ML estimates

Calculations on CaPt$_5$Al$_7$ (No. 44) with ML-DFT (r2SCAN) yield an estimated band gap of 0.0 eV.